## ScS (space group Fm-3m), (001) surface
ML-r²SCAN results
work function: 2.83 eV

## (0 1 1) Cs2CuCrSe4 surface (space group Fddd)
ML-r2SCAN+rVV10 results
work function: 3.84 eV

## Sr2Mg17 (space group R-3m), (10-110) surface
ML-r2SCAN+rVV10 results
work function: 3.51 eV

## (10-12) Sr2IrIn6 surface (space group P-3m1)
ML-r²SCAN results
work function: 3.50 eV